KAl₅P₄Te₂ (No. 119) | ML-r²SCAN | predicted band gap 0.9 eV
Zr₂InN(0001) contact on ZnF₂(100) | ML-r²SCAN+rVV10 with HSE06 band edges (remark: this method failed a lab check) | electron barrier 0.8 eV
cuspidine (Ca₄Si₂O₇F₂), S_F, in the growth environment that most promotes this defect | ML-r²SCAN with HSE06 band edges (remark: further charges may be stable) | formation energy with Fermi level in mid gap 2.0 eV
Te₂H₅N₃OSe (No. 14) | ML-HSE | predicted band gap 2.0 eV
TiS₃ monolayer contacted by ZrSiTe | ML-r²SCAN+rVV10 | unrelaxed work of separation 0.3 J/m²
amorphous La64Si20Hf16 oxynitride with 39% N | ML-r²SCAN with HSE06's shift (remark: a learned potential made the glass; this method failed a lab check) | predicted Tauc gap 3.4 eV
amorphous germanium-tellurium-sulfur (27 at.% Ge, 10 at.% Te and 63 at.% S) | ML-r²SCAN+rVV10 (remark: a learned potential made the glass) | density 3.0 g/cm³
Sr₇Ge₂C₃O₁₅ (No. 59), at a temperature of 300 K | ML-r²SCAN | isotopically pure lattice thermal conductivity 1.0 W/(m K)
Ni2(SeO3)Cl2 (P21/c) | ML-r²SCAN+U+rVV10 | bulk modulus 56 GPa
Sr₂Pd₃O₈ (No. 12) | ML-r²SCAN | electronic permittivity by r2SCAN 6.3
Ag₃HSe₂ (No. 214), Seᵢ, in the growth environment that most promotes this defect | ML-r²SCAN with HSE06 band edges (remark: further charges may be stable) | formation energy with Fermi level in mid gap 1.2 eV
Ti(0001) contact on Ta₃I₇(001) | ML-r²SCAN+rVV10 with HSE06 band edges (remark: this method failed a lab check) | electron barrier 0.5 eV
PbN₂S₂ (No. 19) | ML-r²SCAN+rVV10 | predicted band gap 1.8 eV
ZnS (No. 156), O_S, in the growth environment that most promotes this defect | ML-r²SCAN with HSE06 band edges (remark: further charges may be stable) | formation energy with Fermi level in mid gap 0.6 eV
Y₄AlTe₃ (No. 65) | ML-HSE | predicted band gap 0.0 eV
a-Bi₁₈Ti₁₂.₇Al₆.₇O₆₂.₅ | ML-r²SCAN+rVV10 (remark: a learned potential made the glass) | density 6.6 g/cm³
La3Sm4YO12 (P-1) | ML-r²SCAN | shear modulus 60 GPa
CaMnRhP2 (I-4m2) | ML-r²SCAN | plasma frequency 2.4 eV
FrKN₄ (No. 141) | ML-r²SCAN, quasi-harmonic to first order | mean linear thermal expansion at 300 K by r2SCAN 34 10⁻⁶/K
Ti (No. 223), dilute limit of La doping | ML-r²SCAN | heat of solution from its element 1.7 eV
Zr2Fe3Si (P63/mmc) | ML-GGA-PBEsol | resistivity at 300 K 42 μΩ cm
MgFeO₂ (No. 39) | ML-r²SCAN+U (remark: without LO-TO splitting) | top optical phonon 571 cm⁻¹
AgNb on amorphous HfO₂ | ML-r²SCAN (remark: a learned potential made the glass; this method failed a lab check) | effective work function 3.8 eV
YCu₂ScTe₄ (No. 156), (112̄0) surface | ML-r²SCAN+rVV10 | ionization potential 4.8 eV
amorphous Si54Al21Ti14B11 oxide | ML-r²SCAN (remark: a learned potential made the glass) | static dielectric constant 5.4
CsRbKPdPb3Sn (P21/m) | ML-r²SCAN+rVV10 | predicted band gap 0.0 eV
ScFeSiAs (No. 129) | ML-rev-vdW-DF2 | predicted band gap 0.0 eV
Y-terminated YB₂(112̄1) with a Rh(111) overlayer | ML-r²SCAN+rVV10 (remark: this method failed a lab check) | work of separation 3.7 J/m²
Ba0.5Ca0.5SnO3/NaNbO3 on SrTiO3(001) | an ML model of a dielectric-dependent hybrid with spin–orbit coupling (remark: this method failed a lab check) | electron barrier from the first layer into the second -0.5 eV
MgTi₂O₅ (No. 63), V_Ti | ML-r²SCAN with HSE06 band edges (remark: further charges may be stable) | transition level above valence band (0/-1) 1.8 eV
WSeS (No. 94), Ta_W | ML-r²SCAN+rVV10 with HSE06 band edges (remark: further charges may be stable) | transition level above valence band (0/-1) 0.1 eV
BiAlO₃ (No. 62), V_Bi[0], Bi-rich chemical potentials | ML-r²SCAN | defect formation energy 5.5 eV